ML-r2SCAN gives K4Nb2S11 (Pca2_1, No. 29) a mean lattice thermal conductivity with one isotope of each element at 300 K by the Boltzmann equation in r2SCAN of 0.42 W/(m K).
ML-r²SCAN+U gives CoHfHo2O8 (Cmmm, No. 65) (for T = 300 K) an isotopically pure lattice thermal conductivity of 5.7 W/(m K).
ML-r²SCAN+U predicts that KNaSn2As2O10 (P-1) (at 300 K) has an isotopically pure lattice thermal conductivity of 1.78 W/(m K).
ML-r²SCAN+U predicts that AgCs2MnO4 (Cmc2_1, No. 36) (for T = 300 K) has an isotopically pure lattice thermal conductivity of 0.80 W/(m K).